ML-r2SCAN+rVV10 gives In₄₈Se₂₈S₁₅As₉ glass (remark: a learned potential made the glass) a mass density ρm of 5.68 g/cm³. ML-r²SCAN gives non-crystalline Co₆₈Ta₂₃Hf₉ (remark: a learned potential made the glass) a mass density ρm of 12.31 g/cm³. ML-r²SCAN predicts that non-crystalline Mo₄₀W₃₇B₂₃ (remark: a learned potential made the glass) has a mass density ρm of 13.23 g/cm³. ML-r2SCAN+rVV10 predicts that Hf₀.₅₈La₀.₄₂O₁.₂₆N₀.₃₅ glass (remark: a learned potential made the glass) has a mass density ρm of 8.06 g/cm³. ML-r2SCAN+rVV10 predicts that Sr₀.₅₈Y₀.₄₂O₀.₃₅N₀.₅₇ glass (remark: a learned potential made the glass) has a mass density ρm of 4.44 g/cm³. ML-r2SCAN+rVV10 predicts that amorphous Si67Zn14Ca10Ni9 oxide (remark: a learned potential made the glass) has a mass density ρm of 2.81 g/cm³. ML-r2SCAN+rVV10 gives amorphous Ge27Sb5Te68 (remark: a learned potential made the glass) a mass density ρm of 5.49 g/cm³. ML-r2SCAN+rVV10 gives In₆₇Te₂₀Si₁₃ glass (remark: a learned potential made the glass) a mass density ρm of 5.97 g/cm³.